Im-3 IrP3(110) on Fm-3m SnTe(100); ML-r2SCAN+rVV10 with HSE06 band edges; VBO (IrP3 relative to SnTe): 0.21 eV
cubic ZnSe(110) covered by orthorhombic Ca2GeO4(010); ML-r2SCAN+rVV10 with HSE06 band edges; VBO (Ca2GeO4 relative to ZnSe): -2.27 eV
trigonal SiO2(10-11) covered by cubic K2SiF6(110), coincidence cell 2; ML-r2SCAN+rVV10 with HSE06 band edges; VBO (K2SiF6 relative to SiO2): -0.87 eV
rhombohedral Bi4Te3(10-14) covered by orthorhombic Ba2ZnAs2(110); ML-r2SCAN+rVV10 with HSE06 band edges; VBO (Ba2ZnAs2 relative to Bi4Te3): 0.02 eV
tetragonal AuBr(001) covered by hexagonal CdS(10-10); ML-r2SCAN+rVV10 with HSE06 band edges; VBO (CdS relative to AuBr): -0.55 eV
trigonal SiO2(10-10) covered by monoclinic Ta2O5(100), coincidence cell 2; ML-r2SCAN+rVV10 with HSE06 band edges; VBO (Ta2O5 relative to SiO2): 1.12 eV
cubic ZnSe(110) covered by rhombohedral NaInSe2(10-14); ML-r2SCAN+rVV10 with HSE06 band edges; VBO (NaInSe2 relative to ZnSe): -0.53 eV
tetragonal Ca4As2O(101) covered by rhombohedral NaYS2(10-14); ML-r2SCAN+rVV10 with HSE06 band edges; VBO (NaYS2 relative to Ca4As2O): -2.03 eV
orthorhombic Si2N2O(010) covered by rhombohedral CuFeO2(11-20); ML-r2SCAN+rVV10 with HSE06 band edges; VBO (CuFeO2 relative to Si2N2O): 0.99 eV
I41/amd HfSiO4(100) on R-3m GeSb2Te4(0001); ML-r2SCAN+rVV10 with HSE06 band edges; VBO (HfSiO4 relative to GeSb2Te4): -4.32 eV
trigonal ZrSe2(0001) covered by cubic AlP(110); ML-r2SCAN+rVV10 with HSE06 band edges; VBO (AlP relative to ZrSe2): -0.36 eV
cubic PbSe(100) covered by orthorhombic CaTiO3(010); ML-r2SCAN+rVV10 with HSE06 band edges; VBO (CaTiO3 relative to PbSe): -2.96 eV
Pnma SrZrO3(010) on I-42m Cu2CdGeTe4(001); ML-r2SCAN+rVV10 with HSE06 band edges; VBO (SrZrO3 relative to Cu2CdGeTe4): -2.24 eV
cubic Cu3VSe4(110) covered by rhombohedral Bi2Te3(0001); ML-r2SCAN+rVV10 with HSE06 band edges; VBO (Bi2Te3 relative to Cu3VSe4): -0.51 eV
hexagonal CdBr2(0001) [4H polytype] covered by hexagonal ScAl3C3(0001); ML-r2SCAN+rVV10 with HSE06 band edges; VBO (ScAl3C3 relative to CdBr2): 3.96 eV
cubic InP(111)A covered by tetragonal CdAs2(100), coincidence cell 4; ML-r2SCAN+rVV10 with HSE06 band edges; VBO (CdAs2 relative to InP): 0.28 eV
orthorhombic RuGa2(010) covered by orthorhombic MoO3(100); ML-r2SCAN+rVV10 with HSE06 band edges; VBO (MoO3 relative to RuGa2): -2.96 eV
rhombohedral CuInO2(01-12) covered by rhombohedral NaInSe2(10-14); ML-r2SCAN+rVV10 with HSE06 band edges; VBO (NaInSe2 relative to CuInO2): -0.36 eV
F-43m GaP(110) on I4/mmm K2HgO2(001), fit 2; ML-r2SCAN+rVV10 with HSE06 band edges; VBO (GaP relative to K2HgO2): -0.95 eV
cubic Si(111) covered by cubic SrO(100), coincidence cell 2; ML-r2SCAN+rVV10 with HSE06 band edges; VBO (SrO relative to Si): -3.01 eV
tetragonal CaWO4(001) covered by tetragonal ZnGeP2(100); ML-r2SCAN+rVV10 with HSE06 band edges; VBO (ZnGeP2 relative to CaWO4): 3.87 eV
I41/amd ZrSiO4(110) on Fd-3m Ge(100), fit 2; ML-r2SCAN+rVV10 with HSE06 band edges; VBO (ZrSiO4 relative to Ge): -4.82 eV
trigonal Tm2O2S(01-11) covered by hexagonal MoSe2(0001); ML-r2SCAN+rVV10 with HSE06 band edges (remark: 4f levels left out); VBO (MoSe2 relative to Tm2O2S): 0.68 eV
tetragonal BaS3(100) covered by monoclinic GdTaO4(11-1); ML-r2SCAN+rVV10 with HSE06 band edges (remark: 4f levels left out); VBO (GdTaO4 relative to BaS3): -2.43 eV
cubic Ge(111) covered by tetragonal CaZnF4(112); ML-r2SCAN+rVV10 with HSE06 band edges; VBO (CaZnF4 relative to Ge): -5.67 eV
tetragonal Ga2Te5(101) covered by orthorhombic BaTiO3(100); ML-r2SCAN+rVV10 with HSE06 band edges; VBO (BaTiO3 relative to Ga2Te5): -2.57 eV
trigonal SiO2(10-10) covered by orthorhombic SrHfO3(010), coincidence cell 3; ML-r2SCAN+rVV10 with HSE06 band edges; VBO (SrHfO3 relative to SiO2): 1.46 eV
tetragonal SnF4(001) covered by hexagonal MoSe2(0001); ML-r2SCAN+rVV10 with HSE06 band edges; VBO (MoSe2 relative to SnF4): 5.33 eV
cubic GaSb(100) covered by monoclinic ZrS3(001); ML-r2SCAN+rVV10 with HSE06 band edges; VBO (ZrS3 relative to GaSb): -1.77 eV
cubic HfPdSn(100) covered by rhombohedral RbLuS2(0001); ML-r2SCAN+rVV10 with HSE06 band edges; VBO (RbLuS2 relative to HfPdSn): 0.15 eV
Fd-3m ZnGa2O4(110) on Fm-3m CdF2(110); ML-r2SCAN+rVV10 with HSE06 band edges; VBO (ZnGa2O4 relative to CdF2): 1.96 eV
tetragonal AlGaAs2(100) [zincblende (110)] covered by orthorhombic LaYO3(100); ML-r2SCAN+rVV10 with HSE06 band edges; VBO (LaYO3 relative to AlGaAs2): -2.82 eV